A fitted model's guesses:

Crystal, Space group, System, Theory, Remark, Result
Fe4Co3, R3m, (10-11) slab, ML-r2SCAN meta-GGA, -, work function 4.20 eV
Be2GeS4, Pmn21, -, ML-HSE06+D3, -, predicted band gap 3.09 eV
ordered SrZn2In0.5Ga1.5, Cm, -, ML-rev-vdW-DF2, -, predicted band gap 0.00 eV
Mg2HfO4, Fd-3m, "(100) slab, from the bulk band edges", ML-r2SCAN meta-GGA, -, ionization energy 7.78 eV
TaNb6W3, P2_1/m, -, ML-r2SCAN meta-GGA, -, E_form -0.02 eV atom⁻¹
RbNa2Cd2BP2O10, P-1, -, ML-HSE06 hybrid DFT, -, clamped-ion dielectric permittivity ε(∞) 2.59
CaMnPd2F10, P3_1, -, ML-HSE06 hybrid DFT, -, predicted band gap 2.46 eV
Sr2AlTe3I, P2_1/c, -, ML-r2SCAN meta-GGA, -, predicted band gap 2.63 eV
(La2O3)0.348(HfO2)0.485(Ta2O5)0.167 glass, -, -, ML-r²SCAN with HSE06's shift, a learned potential made the glass; this method failed a lab check, predicted E_Tauc 5.17 eV
KVMoO6, Cm, -, ML-r²SCAN+rVV10, -, E_form -2.36 eV atom⁻¹
Si0.84Zr0.16O0.396N1.07 glass, -, -, ML-r2SCAN meta-GGA, a learned potential made the glass, total dielectric constant (electronic + ionic) 10.0
KNaCu6F14, Pmmm, -, ML-r2SCAN meta-GGA, -, hole effective mass m_p* 6.9 m0